# Values estimated by a neural network for possibly hypothetical materials

| Crystal | Functional | Remark | n-type barrier height [eV] |
|---|---|---|---|
| single-layer bismuth selenide supported on niobium(110) | ML-r2SCAN+rVV10 with HSE06 band edges | this method failed a lab check | -0.42 |
| single-layer molybdenum disulfide supported on tungsten(111) | ML-r2SCAN+rVV10 with HSE06 band edges | this method failed a lab check | 0.72 |
| single-layer bismuth oxybromide supported on copper(111) | ML-r2SCAN+rVV10 with HSE06 band edges | this method failed a lab check | -0.41 |
| monolayer MoSSe (S side down) on graphite | ML-r2SCAN+rVV10 with HSE06 band edges | this method failed a lab check | 0.21 |
| single-layer germanium selenide supported on bismuth(01-12) | ML-r2SCAN+rVV10 with HSE06 band edges | this method failed a lab check | 1.00 |
| single-layer α-In2Se3 (tetrahedral indium down) supported on gold(110) | ML-r2SCAN+rVV10 with HSE06 band edges | this method failed a lab check | 0.31 |
| monolayer GeSe on RhTe2 | ML-r2SCAN+rVV10 with HSE06 band edges | this method failed a lab check | 1.54 |
| single-layer WSSe (S side down) supported on tin(101) | ML-r2SCAN+rVV10 with HSE06 band edges | this method failed a lab check | 0.53 |